{"compound": "CuMg₂InS₄", "space_group": "I4̄2m", "system": "Mg-on-In antisite", "method": "ML-r²SCAN with HSE06 band edges", "remark": "further charges may be stable", "E(0/-) - E_VBM [eV]": 0.62}
{"compound": "ordered ZrSe₀.₅S₁.₅", "space_group": "C2/m", "system": "Se-site N", "method": "ML-HSE", "remark": "further charges may be stable", "E(0/-) - E_VBM [eV]": 0.00}
{"compound": "NZP-type BaZr₄(PO₄)₆", "system": "Zr-site Sc", "method": "ML-r²SCAN with HSE06 band edges", "remark": "further charges may be stable", "E(0/-) - E_VBM [eV]": 1.55}
{"compound": "ScN", "space_group": "Fm3̄m", "system": "Sc-site Mg", "method": "ML-r²SCAN with HSE06 band edges", "remark": "further charges may be stable", "E(0/-) - E_VBM [eV]": 0.00}
{"compound": "Li₃NSeO₃", "space_group": "R3c", "system": "N-site C", "method": "ML-HSE", "remark": "further charges may be stable", "E(0/-) - E_VBM [eV]": 3.09}
{"compound": "Sc₄Al₃HC₃O₅", "space_group": "P2₁/m", "system": "Sc vacancy", "method": "ML-DD-RSH-CAM", "remark": "further charges may be stable", "E(0/-) - E_VBM [eV]": 0.70}
{"compound": "ordered Cd₀.₂Zn₀.₈Te₀.₈Se₀.₂", "space_group": "Imm2", "system": "Zn-site Li", "method": "ML-HSE", "remark": "further charges may be stable", "E(0/-) - E_VBM [eV]": 0.03}
{"compound": "Zr2N2Se", "space_group": "P63/mmc", "system": "N on Se's site", "method": "ML-DD-RSH-CAM", "remark": "further charges may be stable", "E(0/-) - E_VBM [eV]": 0.02}